Nb$_5$Ru$_4$ (space group I4/mmm), (107) surface; ML-r2SCAN; work function φ 4.3 eV
Li$_2$BeC$_6$H$_3$ (space group P$\bar{3}$c1), (01$\bar{1}$2) surface; ML-r2SCAN; work function φ 3.3 eV